Estimated by a model fitted to DFT

crystal, functional, work of separation [J/m²]
SrTiO₃(110)/Si₃Ge(112) [diamond structure (110)] stack, estimated r2SCAN+rVV10, 1.92
Li₂O(111)/Rb₂HgO₂(001) stack, estimated r2SCAN+rVV10, 0.29